Estimated by a model fitted to DFT

According to ML-predicted HSE06, the complex formed by an aluminum atom occupying a carbon lattice site and a germanium atom occupying a silicon lattice site (Al(C)–Ge(Si)) in β-SiC has a binding energy (positive if they attract) (between neutral defects) of 0.13 eV.

At the ML-estimated HSE06 level, P migration by the vacancy mechanism in HfO2 (Pca21) (polar orthorhombic, on O's site, paired with a vacancy of O, charge +1) shows a migration barrier of 1.68 eV.

According to surrogate HSE06, the complex formed by a lanthanum atom occupying a zirconium lattice site and a zinc atom occupying a zirconium lattice site (La(Zr)–Zn(Zr)) in Hf1 O4 Zr1 (Pc, No. 7) (ordered arrangement of the alloy atoms) has a binding energy (positive if they attract) (La_Zr(0) + Zn_Zr(+1) → La_Zr–Zn_Zr(+1)) of 1.09 eV.

At the ML-predicted HSE06 level, the complex formed by an arsenic atom occupying a nitrogen lattice site and a manganese atom occupying an aluminum lattice site (As(N)–Mn(Al)) in Al1 N1 shows a binding energy (positive if they attract) (As_N(+1) + Mn_Al(+1) → As_N–Mn_Al(+2)) of 1.31 eV.

According to estimated HSE06, the complex formed by an indium atom occupying a lanthanum lattice site and a silicon atom occupying an aluminum lattice site (In(La)–Si(Al)) in rhombohedral LaAlO₃ has a binding energy (positive if they attract) (In_La(+1) + Si_Al(+1) → In_La–Si_Al(+2)) of -0.04 eV.

At the surrogate HSE06 level, the complex formed by a silicon atom occupying a zirconium lattice site and a tin atom occupying a zirconium lattice site (Si(Zr)–Sn(Zr)) in monoclinic ZrO₂ (P2₁/c, No. 14) shows a binding energy (positive if they attract) (Fermi level at mid-gap) of 0.31 eV.

According to estimated HSE06, the complex formed by a sulfur atom occupying an oxygen lattice site and an antimony atom occupying a silicon lattice site (S(O)–Sb(Si)) in quartz (SiO₂) (P3₂21, No. 154) (remark: shallow levels aren't counted) has a transition level above valence band (0/-1) of 4.7 eV.

At the ML-predicted HSE06 level, a B atom occupying a Zn lattice site complexed with a Sn atom occupying an In lattice site in monoclinic IGZO (InGaZnO<sub>4</sub>) (P2/m) (ordered alloy phase) shows a binding energy (positive if they attract) (B_Zn(+1) + Sn_In(+1) → B_Zn–Sn_In(+2)) of -0.28 eV.